## Hf$_6$AuHg (Pm$\bar{3}$), (210) face
ML-r²SCAN+rVV10 results
surface energy: 2.29 J/m²

## La$_3$O$_4$Br (Cmcm)
ML-r2SCAN results
static dielectric constant: 15.6

## Mo$_3$Al$_4$Ge$_2$ (C2), neutral Mo-site vacancy (V$_\text{Mo}$), molybdenum chemical potential at its upper limit
ML-r2SCAN results
formation energy: 2.09 eV

## Mg8Hg3NbTe12 (P1), (001) surface
ML-r²SCAN+rVV10 results
surface energy: 0.39 J/m²

## Al$_2$NiPt$_2$Rh (R3)
ML-r2SCAN results
predicted band gap: 0.00 eV

## NaYZrS4 (P2/m), (001) surface, from the bulk band edges
ML-HSE06 results
ionization potential: 4.48 eV

## ScSbO$_3$ (R3m), F substituting for O (F$_\text{O}$)
ML-DD-RSH-CAM results
remark: further charges may be stable
transition level above valence band (+1/0): 4.13 eV

## RbGaSiAg$_4$O$_6$ (P2/m)
ML-PBEsol+U results
static dielectric constant: 10.3